cubic Ge(100)/CdCeN₂(011̄2) (R3̄m) junction | ML-r²SCAN+rVV10 with HSE06 band edges | VBM of the film relative to the substrate 1.32 eV
cubic NaBr(100)/cubic IrP₃(100) junction | ML-r²SCAN+rVV10 with HSE06 band edges | VBM of the film relative to the substrate -2.34 eV
cubic KCl(100)/tetragonal LaOF(100) junction | ML-r²SCAN+rVV10 with HSE06 band edges | VBM of the film relative to the substrate -1.01 eV
Fm-3m SrF2(110) on Fm-3m MgO(100) | ML-r²SCAN+rVV10 with HSE06 band edges | VBM of the film relative to the substrate -3.36 eV